Surrogate-model predictions

1. monoclinic HfO2 (P21/c), substitutional La on the Hf site adjacent to Se substituting for O: ML-estimated HSE06 (remark: shallow levels aren't counted) +5/+3 thermodynamic level (from VBM) 0.93 eV